Estimates, from a fitted model

For each compound: ML-estimated formation enthalpy [eV/at.]; ML-estimated thermal conductivity [W/(m K)]; ML-estimated shear modulus G [GPa]
Ga3 Rh5 = -0.56 16.9 72
AgNRuS = 0.01 7.7 38.6
Ca8 Si1 Te6 = -1.52 1.17 23.0
orthorhombic GdCo₀.₈₅Fe₀.₁₅O₂.₉₆₈ (Pnma) = -2.61 4.21 83
monoclinic Ag1 Cl1 In2 S3 (P2₁/m) = -0.75 0.75 17.1
Ba5 Mg1 O12 Pt1 Si2 = -2.94 1.77 44.1
Ag₀.₀₅Cu₂.₉₅SbSe₄ = -0.22 2.43 22.1
As4 Cl3 Li13 N10 = -0.76 3.16 35.1
H4 Mg1 Sr1 = -0.45 4.20 32.4
Cs3PdCl5 (Pnma) = -1.77 0.66 5.4
Ag2 Fe1 Ge1 S4 = -0.42 0.78 20.0
MgH8S4Br2 (Pbcn) = -0.50 1.36 5.7
Ag1 F4 Nd1 = -3.25 1.32 27.1
V3 W1 = -0.05 45.2 50.0
C3 N6 Y2 = -0.83 6.7 36.9
Eu28 In11 = -0.45 1.08 14.9
TiH₁.₄₅F₀.₀₅ = -0.52 13.9 58
AgNi = 0.15 85 45.6
Na3Mg2 = 0.02 43.5 6.0
Cl6 Lu1 Na1 Rb2 = -2.44 0.99 11.6
N1 Na1 Zn1 = -0.23 7.1 53
Br4 Pd1 = -0.26 1.69 7.2
hexagonal Co1 Zn2 (P6₂22) = -0.11 28.3 51
GeSn6O8 = -1.50 2.10 22.7
As5 Cd3 In3 = -0.18 2.62 23.3
Lu(AsS2)2 = -0.87 1.46 17.4
As1 Ba1 = -1.21 1.42 18.7
Au1 Pb1 = -0.11 45.2 17.7
Bi1 K1 = -0.44 4.20 8.0
Co1 F1 S1 = -1.31 5.1 43.0
Ga1 I6 Li3 = -1.08 0.70 7.0
F6 K2 Zn1 = -2.33 1.96 12.5